* ilmenite-structured MgTiO3 (10−14)/Rh (111) interface: ML-r²SCAN+rVV10 with HSE06 band edges electron injection barrier 1.54 eV
* Al3As17 (Cm, No. 8): ML-r²SCAN+rVV10 formation energy from the elements -0.12 eV per atom
* Hf–BeTe (001) interface: ML-r2SCAN specific interfacial energy 0.31 J m-2
* hexagonal CdSe (11-20) on trigonal ZrSe2 (0001), coincidence cell 2: ML-r²SCAN+rVV10 with HSE06 band edges hole barrier from the film into the substrate -0.13 eV
* SrScGaGeO6 (P21/c, No. 14): ML-HSE06 estimated E_gap 5.33 eV
* I41/amd Sn(110) on P-3m1 BaMg2Sb2(0001): ML-r²SCAN+rVV10 (remark: this method failed a lab check) work of separation per unit area 0.76 J m-2
* Li8Sn3PPdAu3 (I4/mmm, No. 139): ML-r2SCAN shear modulus G 25.9 GPa
* Y9Mg2Nb2As3O25 (Cmm2), N on O's site: an ML model of the study of a defect (r²SCAN, against HSE06's band edges, with one trapped carrier's self-interaction removed) (remark: further charges may be stable) defect formation energy E_f (EF at midgap, most favorable chemical potentials) 2.70 eV
* Yb4Rh7As6 (Im-3m), (110) surface: ML-r2SCAN work function Φ 3.77 eV
* Zr4Cd3Te(211) surface (Fmmm, No. 69): ML-r2SCAN hydrogen adsorption energy calculated with the r²SCAN functional -1.09 eV
* SnBr4O12 homobilayer: ML-r²SCAN+rVV10 (remark: this method failed a lab check) separation energy per unit area 0.456 J m-2
* amorphous Si45La34Y21 oxide: ML-HSE06 (remark: a learned potential made the glass) estimated Eg (with band tails) 5.68 eV
* strontium nitrate (Sr(NO3)2) (Pa-3, No. 205), Li on the Sr site: ML-r²SCAN with HSE06 band edges (remark: further charges may be stable) (0/-) charge transition level above the VBM 2.16 eV
* tetragonal MoSi2 (110) deposited on yellow TlI (010): ML-r²SCAN+rVV10 with HSE06 band edges (remark: this method failed a lab check) electron injection barrier 0.63 eV
* VZn3 on c-BN(110): ML-r2SCAN specific interfacial energy 3.52 J m-2
* Ho3Re4Si4 (Immm, No. 71): ML-r2SCAN formation energy from the elements -0.63 eV per atom